According to ML-DFT (r2SCAN), tetragonal Al5CuMn2 in P-4m2, #115 has an imaginary dielectric function ε2 (interband only) at 3 eV of 18. According to ML-DFT (r2SCAN), trigonal Zn6NiRb2 in P321, #150 has an imaginary dielectric function ε2 (interband only) at 3 eV of 8. According to ML-DFT (r2SCAN), hexagonal Ni2Cu3Y3 in P-62m, #189 has an imaginary dielectric function ε2 (interband only) at 3 eV of 11. At the ML-DFT (r2SCAN) level, monoclinic Ru2Al5Mg in Cm, #8 shows an imaginary dielectric function ε2 (interband only) at 3 eV of 17.